Machine-learning estimates, not calculations

| Crystal | Symmetry | Case | Functional | Remark | Result |
|---|---|---|---|---|---|
| α-Al2O3 | - | extra, interstitial Cu atom next to a Na atom at an interstitial site | estimated HSE06 | shallow levels aren't counted | +2/0 ionization level above the VBM 6.52 eV |
| 4H-SiC | P63mc | B_C substitution next to interstitial fluorine | ML-HSE06 | shallow levels aren't counted | transition level above valence band (0/-2) 2.07 eV |
| monoclinic HfO2 | P21/c | one Nb atom in place of a host Hf atom and substitutional In on the Hf site side by side | estimated HSE06 | shallow levels aren't counted | thermodynamic charge transition level (-1/-2) from the valence band 4.74 eV |
| β-Ga2O3 | - | vacant Ga site beside the Ga vacancy | ML-predicted HSE06 | shallow levels aren't counted | ε(-4/-5) referenced to the valence band edge 2.89 eV |
| β-Si3N4 | P63/m | nearest-neighbor pair of lutetium on the silicon site and hafnium at a silicon site | ML-HSE06 | shallow levels aren't counted | 0/-1 level, VBM-referenced 0.98 eV |
| Hf0.5Zr0.5O2 in hafnia's polar orthorhombic form, with Hf and Zr in alternate (001) planes | - | single In atom replacing Zr immediately neighbouring a single La atom replacing Zr | ML-HSE06 | shallow levels aren't counted | ε(+1/0) referenced to the valence band edge 0.56 eV |
| α-quartz SiO2 | - | 1NN complex of the Hf-on-Si substitution with the N_i defect | surrogate HSE06 | shallow levels aren't counted | (+2/+1) level measured from the valence band maximum 0.78 eV |
| silicon | - | nearest-neighbor pair of germanium at a silicon site and substitutional silver on the silicon sublattice | ML-estimated HSE06 | shallow levels aren't counted | transition level above valence band (0/-1) 0.79 eV |